Hf-Si-Ge-O glass (cation ratio Hf:Si:Ge = 68:20:12)
functional: ML-r2SCAN+rVV10
remark: a learned potential made the glass
density: 7.3 g/cm³

Sr(111) on Ta-ended Ta2B(001) (CuAl2 structure)
functional: ML-r2SCAN+rVV10
remark: this method failed a lab check
interfacial cleavage energy: 1.9 J/m2

MnVF4 (space group P2/m)
functional: ML-r2SCAN+U
remark: without LO-TO splitting
highest phonon wavenumber at q = 0 (without LO–TO splitting): 483 1/cm

SiAlON glass (26.9 at.% Si, 9.4 at.% Al, 55.4 at.% O and 8.3 at.% N)
functional: ML-r2SCAN+rVV10
remark: a learned potential made the glass
Young's modulus of elasticity: 98 GPa